Machine-learning estimates, not calculations

formula, symmetry, case, functional, remark, result
bixbyite Sc2O3, -, complex of substitutional gallium on the scandium sublattice and a nickel atom at an interstitial site, estimated HSE06, shallow levels aren't counted, (0/-2) level measured from the valence band maximum 5.12 eV
silicon, -, Se substituting for Si directly beside an interstitial K atom, surrogate HSE06, shallow levels aren't counted, +2/+1 level relative to the VBM 0.24 eV
monoclinic HfO2, -, W on Hf's site next to interstitial Li, estimated HSE06, shallow levels aren't counted, transition level above valence band (-2/-3) 5.55 eV
4H-SiC, P63mc, Au substituting for C in the first coordination shell of an interstitial Co atom, ML-predicted HSE06, shallow levels aren't counted, ε(+1/0) − E_V 1.22 eV
fluorite CeO2, -, one Cl atom in place of a host O atom immediately neighbouring the B_Ce substitutional defect, ML-HSE06, shallow levels aren't counted, ε(+2/0) referenced to the valence band edge 1.01 eV
"Hf0.5Zr0.5O2 in hafnia's polar orthorhombic form, with Hf and Zr in alternate (001) planes", -, Cr_i interstitial paired with a Cu_i interstitial, ML-HSE06, shallow levels aren't counted, ε(+1/0) referenced to the valence band edge 4.63 eV
wurtzite BeO, -, Sc_Be-Cl_i pair, ML-estimated HSE06, shallow levels aren't counted, thermodynamic charge transition level (-2/-4) from the valence band 9.32 eV
anatase (TiO2), -, first-neighbour pair formed by one C atom in an interstitial position and the N-on-O substitution, estimated HSE06, shallow levels aren't counted, transition level above valence band (+1/-1) 3.55 eV
c-BN, -, Zr atom occupying a B site beside substitutional F on the N sublattice, ML-estimated HSE06, shallow levels aren't counted, location of ε(-1/-2) above the valence band edge 5.4 eV
MgO, Fm-3m, complex of Ge occupying one Mg site and substitutional Zr on the Mg site at nearest-neighbour separation, surrogate HSE06, shallow levels aren't counted, thermodynamic +1/0 level above the valence band 5.15 eV
orthorhombic Si2N2O, -, C on N's site next to Sn on Si's site, estimated HSE06, shallow levels aren't counted, ε(+1/0) referenced to the valence band edge 0.39 eV
beta-Ga2O3, -, Li at an interstitial site paired with Re occupying one Ga site at nearest-neighbour distance, ML-predicted HSE06, shallow levels aren't counted, location of ε(+3/+2) above the valence band edge 2.13 eV